Read every value below as a machine-learned estimate of what the stated method would give, not as a calculation or measurement. Some random noise has been added.

The surrogate r2SCAN+rVV10 data give the interfacial work of separation for the interface between Pd (001) and Sr-terminated SrHfO3 (101) containing 3.0 atoms/nm² of C (remark: this method failed a lab check: a work of adhesion's change between two substrates) as 1.2 J m-2.
The table lists the surrogate r²SCAN work of separation after relaxation for an interface holding 1.0e15 atoms/cm² of Zr between Ga (010) and MgF2 (110) (remark: not checked against measurements) as 0.4 J m-2.
The work of separation (relaxed, with the impurity staying on whichever surface gives the lower energy) obtained with surrogate r2SCAN+rVV10 for the interface between Pb (001) and LiNbO3 (11-20) containing C at a coverage of 1.43 ML (remark: this method failed a lab check: a work of adhesion's change between two substrates) is 0.6 J m-2.
Question: For Cu (111) in contact with MoO2 (100) across an interface containing a sheet density of 1.3e15 F atoms per cm² (remark: this method has passed no lab check, and failed one on pairs that react), what is the relaxed work of separation in surrogate r2SCAN+rVV10? Answer: 1.2 J m-2.
In this work, the relaxed separation work for an interface holding 1.2e15 atoms/cm² of Cl between Ru (0001) and B-terminated HfB2 (0001) (remark: this method has passed no lab check, and failed one on pairs that react) at the surrogate r2SCAN+rVV10 level is 0.95 J m-2.
Note on Pt (111) deposited over S at 0.23 monolayer coverage on CeO2 (111) (remark: not checked against measurements): work of separation after relaxation with surrogate r²SCAN is about 0.38 J m-2.
